Estimated by a model fitted to DFT

surrogate HSE06 predicts that the nearest-neighbour pair of the V_Hf defect and substitutional As on the O site in monoclinic HfO2 has a binding energy (positive if they attract) (As_O(+2) + v_Hf(-4) → As_O–v_Hf(-2)) of 4.6 eV. ML-HSE06 gives the Al-on-Si substitution paired with the Al-on-Si substitution at nearest-neighbour distance in 4H-SiC a binding energy (Fermi level at mid-gap) of -0.52 eV. estimated HSE06 predicts that one Hf atom in place of a host Zr atom and an extra Cu atom between lattice sites on neighbouring sites in monoclinic ZrO2 in P21/c (remark: shallow levels aren't counted) has a ε(+1/-1) − E_V of 4.58 eV.